Learned estimates of DFT results for real and hypothetical materials

Within ML-HSE06 hybrid DFT, the (010) surface plane of TeS₂ (C2/c) (from the bulk band edges) is found to have an IP of 5.66 eV.

Within ML-HSE06 hybrid DFT, the (100) surface plane of ScLuTe₂Se₂ (C2/c) (from the bulk band edges) is found to have an IP of 5.56 eV.

The (110) surface plane of YPbAsO₅ (C2/m) (from the bulk band edges) was studied in ML-HSE06 hybrid DFT, where its IP equals 6.63 eV.

The (101) surface plane of CaBaO₂ (I4₁/amd) (from the bulk band edges) was studied in ML-r2SCAN meta-GGA, where its IP equals 3.10 eV.

Within ML-r²SCAN+U, the (001) surface plane of FeCaBaF₇ (P2/c) (from the bulk band edges) is found to have an IP of 7.45 eV.

The (001) surface plane of MoBi₂O₆ (C2) (from the bulk band edges) was studied in ML-HSE06 hybrid DFT, where its IP equals 7.59 eV.

The (001) surface plane of Sc₅TlO₈ (C2/m) (from the bulk band edges) was studied in ML-r2SCAN meta-GGA, where its IP equals 5.86 eV.

Within ML-r²SCAN+rVV10, the (0001) surface plane of Cs₃SbF₆ (R3) (from the bulk band edges) is found to have an IP of 5.01 eV.

The (110) surface plane of LaY₃N₄ (P2/c) (from the bulk band edges) was studied in ML-HSE06 hybrid DFT, where its IP equals 3.28 eV.

Within ML-HSE06 hybrid DFT, the (102) surface plane of CuLaSe₂ (Pnma) (from the bulk band edges) is found to have an IP of 5.44 eV.

The (111) surface of Ra2NiWO6 (Fm-3m) (from the bulk band edges) was studied in ML-HSE06 hybrid DFT, where its IP equals 5.32 eV.

The (01-18) surface plane of Al₇KSi₂F₃₀ (R-3m) (from the bulk band edges) was studied in ML-HSE06 hybrid DFT, where its IP equals 11.76 eV.